According to ML-r2SCAN+rVV10 with HSE06 band edges, GaTe monolayer on a VTe2 electrode (remark: this method failed a lab check) has an electron Schottky barrier of 1.21 eV.
At the ML-r2SCAN+rVV10 with HSE06 band edges level, SnSe monolayer on a Mg(0001) electrode (remark: this method failed a lab check) shows an electron Schottky barrier of 0.47 eV.
At the ML-r2SCAN+rVV10 with HSE06 band edges level, WSi2N4 monolayer on a Pd(111) electrode (remark: this method failed a lab check) shows an electron Schottky barrier of 1.34 eV.
According to ML-r2SCAN+rVV10 with HSE06 band edges, SnSe2 monolayer on a Pd(100) electrode (remark: this method failed a lab check) has an electron Schottky barrier of 0.15 eV.
According to ML-r2SCAN+rVV10 with HSE06 band edges, monolayer α-In2Se3 (octahedral In down) on Ni(100) (remark: this method failed a lab check) has an electron Schottky barrier of 0.02 eV.
According to ML-r2SCAN+rVV10 with HSE06 band edges, PdS2 monolayer on a Zn(10-10) electrode (remark: this method failed a lab check) has an electron Schottky barrier of 0.53 eV.
At the ML-r2SCAN+rVV10 with HSE06 band edges level, monolayer Bi2Te3 on NiTe2 (remark: this method failed a lab check) shows an electron Schottky barrier of -0.44 eV.
According to ML-r2SCAN+rVV10 with HSE06 band edges, Bi2Se3 monolayer on an Au(110) electrode (remark: this method failed a lab check) has an electron Schottky barrier of -0.77 eV.